Properties predicted by machine learning for real and hypothetical materials

Within ML-r²SCAN+U, triclinic Fe8La4Ca3Ba9Te30 in No. 2 is found to have an energy difference from the first conduction band to the next with the same spin of 0.0 eV.

Within ML-r²SCAN+U, triclinic NiFe6Pa2Nd2O20 in No. 1 is found to have an energy difference from the first conduction band to the next with the same spin of 0.2 eV.

tetragonal MnIF in No. 92 was studied in ML-r²SCAN+U, where its energy difference from the first conduction band to the next with the same spin equals 0.2 eV.

Within ML-r²SCAN+U, rhombohedral IrFe7O12 in No. 146 is found to have an energy difference from the first conduction band to the next with the same spin of 0.0 eV.

CuFe2(N2O7)2 in P21/c was studied in ML-r²SCAN+U, where its energy difference from the first conduction band to the next with the same spin equals 0.0 eV.

trigonal LiCoAu3C6N6 in No. 149 was studied in ML-r2SCAN, where its energy difference from the first conduction band to the next with the same spin equals 0.8 eV.

Fr2NpUAg2Se6 in Cmcm was studied in ML-r²SCAN+rVV10, where its energy difference from the first conduction band to the next with the same spin equals 0.0 eV.

trigonal ReAgLiCl6 in No. 163 was studied in ML-r²SCAN+rVV10, where its energy difference from the first conduction band to the next with the same spin equals 0.0 eV.

rhombohedral VRbF6 in No. 148 was studied in ML-r2SCAN, where its energy difference from the first conduction band to the next with the same spin equals 0.0 eV.

monoclinic C12Cl18Bi2CuN6 in No. 4 was studied in ML-r²SCAN+rVV10, where its energy difference from the first conduction band to the next with the same spin equals 0.3 eV.

Within ML-r²SCAN+rVV10, monoclinic ScCeRb2Se4 in No. 10 is found to have an energy difference from the first conduction band to the next with the same spin of 0.1 eV.

tetragonal Mn4Ho8Ra5O21 in No. 87 was studied in ML-r²SCAN+U, where its energy difference from the first conduction band to the next with the same spin equals 0.2 eV.